Machine-learning estimates, not calculations

{"formula": "C(0001) (P6₃/mmc) with a ZrN(100) (Fm3̄m) overlayer", "xc": "ML-r²SCAN+rVV10", "interface separation energy [J/m²]": 0.84}